## CuZn2AlS4 (Pmn21), Zn vacancy, in the growth that favours it most
ML-r2SCAN with HSE06 band edges results
remark: further charges may be stable
formation energy with Fermi level in mid gap: 0.3 eV

## rhombohedral Ta5AuTe (R3)
ML-r2SCAN results
remark: without LO-TO splitting
top optical phonon: 223 cm-1

## Cu$_2$ZnSnS$_4$(001)/TeO$_2$(110) heterojunction
ML-r2SCAN+rVV10 with HSE06 band edges results
valence offset (film less substrate): 1.6 eV

## Ta2CoO5 (C2/c)
ML-r2SCAN+U results
mean electron mass: 2.5 m_e